{"compound": "junction between AlAsP (18.75% P) and AlAs grown on InP0.8125Sb0.1875(001)", "method": "ML-HSE06+SOC", "remark": "this method failed a lab check", "conduction band offset E_c(AlAs) − E_c(AlAs0.8125P0.1875) [eV]": 0.10}